Neural-network predictions for known or invented materials

Q: What does an ML model of the study of a defect (r²SCAN+rVV10, against HSE06's band edges, with one trapped carrier's self-interaction removed) give for As on the Se site in ordered Mg$_{0.4}$Cd$_{0.6}$Se (I$\bar{4}$m2) (remark: further charges may be stable)?
A: The mid-gap defect formation energy in the most favourable chemical-potential limit is 1.12 eV.

Task: estimate the ML model of the study of a defect (r²SCAN+rVV10, against HSE06's band edges) result for interstitial H in SbAs3Se6 (P21/m) (remark: further charges may be stable).
Answer: mid-gap defect formation energy in the most favourable chemical-potential limit 1.09 eV